Estimates, from a fitted model

Columns: ML-estimated energy of formation [eV/at.]; ML-estimated melting point T_m [K]; ML-estimated thermal conductivity λ [W/m·K]; ML-estimated polycrystalline bulk modulus [GPa]; ML-estimated thermal expansion coefficient α [×10⁻⁶ K⁻¹]
Ti3C2O7 | -2.50, 1441, 3.9, 110, 9.9
MnPd$_2$ | -0.35, 1630, 46, 142, 13.0
HfTi$_2$O$_6$ | -3.44, 2161, 3.4, 177, 6.7
Ag0.91In0.09 | -0.02, 1091, 160, 98, 20.1
Ba4SeRu3O12 | -2.12, 1557, 1.4, 101, 15.1
OPb2Sb6 | -0.25, 763, 1.8, 44.1, 16.0
Lu$_2$Zr$_2$O$_7$ [#227] | -3.80, 2549, 1.8, 171, 9.0
Cs$_4$Cu$_2$Bi$_3$Br$_{17}$ | -1.12, 684, 0.35, 13.2, 30.7
K$_3$Te$_3$PO$_{13}$ | -1.71, 1101, 1.7, 62, 17.4
LaAu$_5$ | -0.42, 1453, 27, 115, 14.0
KCe$_3$O$_5$ | -3.46, 2246, 2.6, 89, 13.0
Al$_2$CF$_2$ | -2.16, 1613, 10, 114, 9.9
AgHF$_2$ | -1.38, 506, 1.1, 34.9, 22.7
Br$_2$CsI | -1.17, 566, 0.41, 8.8, 50.5
PbAu$_2$Cl$_8$ | -0.56, 443, 0.70, 15.4, 26.8
Pd$_3$S$_2$ | -0.33, 1221, 13, 121, 11.0
CsF$_5$LiY | -3.75, 1013, 1.1, 31.5, 27.0
NPd | 0.27, 1277, 51, 183, 5.5
PH$_4$BrO$_4$ | -1.38, 471, 1.4, 19.7, 29.7
Au$_4$Se$_5$Cl$_2$ | -0.12, 670, 0.75, 25.9, 21.1
TaO$_5$ | -1.72, 786, 3.5, 32.8, 17.3
RbPd$_3$ | -0.04, 1255, 29, 81, 18.1
YMg$_3$P$_3$ | -1.08, 1758, 4.3, 63, 10.7
IrF4 | -1.48, 594, 3.3, 31.6, 17.9